These calculated values have been blurred a little, so none is exact

Within approximate hybrid DFT (HSE06), a F_O-Sc_Zr pair in monoclinic ZrO2 in P21/c is found to have a pairing energy (Fermi level in the middle of the gap, positive = bound) of 0.36 eV.

Y on Hf's site next to Y on Hf's site in monoclinic HfO2 in P21/c was studied in approximate hybrid DFT (HSE06), where its pairing energy (Y_Hf⁰ + Y_Hf⁰ → (Y_Hf-Y_Hf)⁰, positive = bound) equals 0.77 eV.

A Si_As-Si_B pair in zinc blende BAs was studied in approximate hybrid DFT (HSE06), where its pairing energy (Si_As⁻¹ + Si_B⁺¹ → (Si_As-Si_B)⁰, positive = bound) equals 0.56 eV.

Within approximate hybrid DFT (HSE06), a Ga_As-Zn_Ga pair in zinc blende GaAs in F-43m is found to have a pairing energy (Ga_As⁰ + Zn_Ga⁻¹ → (Ga_As-Zn_Ga)⁻¹, positive = bound) of 0.71 eV.

F on O's site next to a vacancy of O in alpha-quartz SiO2 in P3221 was studied in approximate hybrid DFT (HSE06) (remark: F_O–v_O(+3) may not be converged), where its pairing energy (Fermi level at the valence band maximum, positive = bound) equals -0.67 eV.

Within approximate hybrid DFT (HSE06), a Te_As-Te_As pair in zinc blende AlAs (remark: the host may rearrange around Te_As–Te_As(0)) is found to have a pairing energy (Te_As⁺¹ + Te_As⁺¹ + 2 e⁻ → (Te_As-Te_As)⁰, positive = bound) of 0.55 eV.

A Ga_Si-C_i pair in 4H-SiC in P63mc was studied in approximate hybrid DFT (HSE06), where its pairing energy (Ga_Si⁻¹ + C_i⁺¹ → (Ga_Si-C_i)⁰, positive = bound) equals 0.42 eV.

A F_O-O_i pair in monoclinic Ga2O3 was studied in approximate hybrid DFT (HSE06) (remark: F_O–O_i(0) has rearranged away from the named sites), where its pairing energy (neutral pair from neutral constituents, positive = bound) equals 2.48 eV.

Within approximate hybrid DFT (HSE06), a P_Si-H_i pair in hafnon (HfSiO4) (remark: some electrons of P_Si–H_i(-4) may be the host's own; some electrons of P_Si(-3) may be the host's own) is found to have a pairing energy (P_Si⁻³ + H_i⁻¹ → (P_Si-H_i)⁻⁴, positive = bound) of -0.27 eV.

Within approximate hybrid DFT (HSE06), a F_O-F_O pair in MgO in Fm-3m is found to have a pairing energy (F_O⁺¹ + F_O⁺¹ + 2 e⁻ → (F_O-F_O)⁰, positive = bound) of 1 eV.

Within approximate hybrid DFT (HSE06), a Cl_O-Vac_Al pair in sapphire (Al2O3) (remark: Cl_O–v_Al can rearrange into a lower defect; v_Al can rearrange into a lower defect) is found to have a pairing energy (Cl_O⁺¹ + Vac_Al⁻³ → (Cl_O-Vac_Al)⁻², positive = bound) of 3.2 eV.

Within approximate hybrid DFT (HSE06), a Zn_Ga-H_i pair in ZnGaInO4 in P2/m (chemically ordered alloy) is found to have a pairing energy (Zn_Ga⁻¹ + H_i⁺¹ → (Zn_Ga-H_i)⁰, positive = bound) of 0.72 eV.

Within approximate hybrid DFT (HSE06), an Al_Si-N_O pair in ZrSiO4 in I41/amd (remark: the host may rearrange around N_O(+4)) is found to have a pairing energy (Al_Si⁻¹ + N_O⁺⁴ → (Al_Si-N_O)⁺³, positive = bound) of 3.79 eV.

Within approximate hybrid DFT (HSE06), interstitial O next to interstitial O in bixbyite In2O3 in Ia-3 is found to have a pairing energy (O_i⁰ + O_i⁺¹ → (O_i-O_i)⁺¹, positive = bound) of 0.05 eV.

A C_N-Zn_Al pair in wurtzite AlN was studied in approximate hybrid DFT (HSE06), where its pairing energy (C_N⁰ + Zn_Al⁰ → (C_N-Zn_Al)⁰, positive = bound) equals 1.29 eV.

A Bi_Ge-Ga_Ge pair in diamond-cubic Ge was studied in approximate hybrid DFT (HSE06), where its pairing energy (neutral pair from neutral constituents, positive = bound) equals 1.43 eV.

A Hf_Al-N_O pair in rhombohedral AlLaO3 in R-3c was studied in approximate hybrid DFT (HSE06), where its pairing energy (Hf_Al⁺¹ + N_O⁻¹ → (Hf_Al-N_O)⁰, positive = bound) equals 0.34 eV.

Within approximate hybrid DFT (HSE06), As on C's site next to Be on C's site in C in Fd-3m is found to have a pairing energy (As_C⁺¹ + Be_C⁰ → (As_C-Be_C)⁺¹, positive = bound) of 2.94 eV.

Within approximate hybrid DFT (HSE06), a Si_Ge-Vac_Ge pair in rutile GeO2 (remark: Si_Ge–v_Ge can rearrange into a lower defect; v_Ge can rearrange into a lower defect) is found to have a pairing energy (Si_Ge⁰ + Vac_Ge⁻³ → (Si_Ge-Vac_Ge)⁻³, positive = bound) of 0.14 eV.

A Be_Ga-Vac_N pair in wurtzite GaN was studied in approximate hybrid DFT (HSE06), where its pairing energy (Fermi level at the valence band maximum, positive = bound) equals 1.71 eV.

F on S's site next to Nb on Mo's site in 2H-MoS2 in P63/mmc was studied in approximate hybrid DFT (HSE06), where its pairing energy (F_S⁺¹ + Nb_Mo⁻¹ → (F_S-Nb_Mo)⁰, positive = bound) equals 0.64 eV.

A N_O-N_O pair in A-La2O3 was studied in approximate hybrid DFT (HSE06) (remark: N_O–N_O(+4) may not be converged; the host may rearrange around N_O(+2); a level of N_O–N_O may be missing), where its pairing energy (N_O⁺² + N_O⁺² → (N_O-N_O)⁺⁴, positive = bound) equals 3.52 eV.

C on Si's site next to interstitial F in diamond cubic Si in Fd-3m was studied in approximate hybrid DFT (HSE06), where its pairing energy (C_Si⁰ + F_i⁻¹ → (C_Si-F_i)⁻¹, positive = bound) equals 0.35 eV.

A B_Si-Sn_Ge pair in zinc blende Si0.5Ge0.5 (chemically ordered alloy) was studied in approximate hybrid DFT (HSE06) (remark: B_Si–Sn_Ge(-1) can rearrange into a lower defect; B_Si(-1) can rearrange into a lower defect; Sn_Ge(0) can rearrange into a lower defect), where its pairing energy (Fermi level in the middle of the gap, positive = bound) equals 0.11 eV.

A La_Zr-Sr_Hf pair in ordered Hf0.5Zr0.5O2 in Pc (chemically ordered alloy) was studied in approximate hybrid DFT (HSE06), where its pairing energy (La_Zr⁻¹ + Sr_Hf⁰ → (La_Zr-Sr_Hf)⁻¹, positive = bound) equals 0.41 eV.